Surrogate-model predictions

Calculations on the Si$_\text{Ga}$-C$_\text{i}$ complex in wurtzite GaN (P6$_{3}$mc, No. 186) with ML-estimated HSE (remark: shallow levels aren't counted) yield a transition level above valence band (+1/0) of 2.32 eV.
Calculations on the Lu$_\text{Zn}$-C$_\text{i}$ complex in B4 ZnO with surrogate HSE (remark: shallow levels aren't counted) yield a transition level above valence band (+3/+2) of 0.41 eV.